Crystal, Space group, Theory, Wavelength (dip in reflectance) [nm]
Be2GaSn, "Fm-3m, #225", ML-DFT-r2SCAN, 566
CuBa, Pnma, ML-DFT-r2SCAN, 439
Ta4V6ZnNi6Rh4, "P-3m1, #164", ML-DFT-r2SCAN, 510
BaLi2Cu2AgSn3, F-43m, ML-DFT-r2SCAN, 576
Sr3ScAl8, "R3m, #160", ML-DFT-r2SCAN, 562
NiAg14Te4Rh3, R3, ML-DFT-r2SCAN, 483
CrAuAl2, "Fm-3m, #225", ML-DFT-r2SCAN, 557
Th8FeCo7, "R3, #146", ML-r²SCAN+rVV10, 544
Ca2Au4InGe3, P-4m2, ML-DFT-r2SCAN, 523
ScZr3Sb2, "I4mm, #107", ML-DFT-r2SCAN, 462
SnAu7, "Fm-3m, #225", ML-DFT-r2SCAN, 454
Ti2Ni9Sb, "P4/mmm, #123", ML-DFT-r2SCAN, 507
BaIrPN, "P4/nmm, #129", ML-DFT-r2SCAN, 580
Hf3Ru3As2Si, "P-62m, #189", ML-DFT-r2SCAN, 608
Ca5AlSc4, "P4/mmm, #123", ML-DFT-r2SCAN, 446
Y5InSn4, "P4/mmm, #123", ML-DFT-r2SCAN, 577